At the ML-r²SCAN level, Sc6ON2 (P-31m, No. 162) shows a resistivity at 300 K of 55 μΩ cm.
At the ML-r²SCAN level, TaRu2Pt(201) surface (P4/mmm, No. 123) shows a surface energy of 2.9 J/m2.